According to ML-r2SCAN meta-GGA, Ga$_{5}$NiZr (P4/mmm, No. 123) has a free-carrier plasma frequency of 5.6 eV.

At the ML-r2SCAN meta-GGA level, MgTmZn$_{2}$ (Pc, No. 7) shows an intraband plasma energy at the r2SCAN level of 4.4 eV.

According to ML-r2SCAN meta-GGA, CrCu$_{2}$Pd$_{3}$ (Cmmm, No. 65) has a free-carrier plasma frequency of 3.1 eV.

At the ML-r2SCAN meta-GGA level, MnScTi (Imma, No. 74) shows a free-carrier plasma frequency of 2.7 eV.

At the ML-r2SCAN meta-GGA level, AuZn2 (Cmcm) shows a free-carrier plasma frequency of 8.0 eV.

At the ML-r2SCAN meta-GGA level, Ho4Rh7Ge6 (Im-3m) shows a free-carrier plasma frequency of 2.8 eV.

At the ML-r2SCAN meta-GGA level, Pt$_{5}$Si$_{2}$ (I4/m, No. 87) shows a free-carrier plasma frequency of 4.4 eV.

At the ML-r2SCAN meta-GGA level, CoLa$_{2}$Sn$_{2}$ (C2/m, No. 12) shows a free-carrier plasma frequency of 1.3 eV.

According to ML-r2SCAN meta-GGA, Ca$_{2}$GePd$_{2}$ (Immm, No. 71) has a free-carrier plasma frequency of 4.3 eV.

According to ML-r2SCAN meta-GGA, Hf4Zn (I4/m) has a free-carrier plasma frequency of 3.3 eV.

According to ML-r2SCAN meta-GGA, Ag$_{12}$Al$_{6}$Zn (R-3, No. 148) has a free-carrier plasma frequency of 5.7 eV.

At the ML-r2SCAN meta-GGA level, Bi$_{5}$GeLa$_{6}$ (P2$_{1}$/c, No. 14) shows a free-carrier plasma frequency of 1.9 eV.